monoclinic InScS (space group P2₁/c) by ML-DFT (LDA) -> shear modulus G 26.8 GPa
Sm8Ge3CTe4 (space group R-3m) by ML-r2SCAN+rVV10 -> Drude plasma energy ħΩ_p 1.23 eV